Output of a DFT surrogate for possibly hypothetical materials (not first-principles results)

[ML-r2SCAN] triclinic Be4Zr3GeO12 in P-1: transverse acoustic velocity = 4.66 km/s